Compound  Space group  Theory  γ_surf [J m⁻²]
orthorhombic FeCu₆Ag₅(021) slab  Cmmm, no. 65  ML-r2SCAN  1.29
orthorhombic RbAgHfTe₃(101) slab  Cmcm, no. 63  ML-r2SCAN  0.27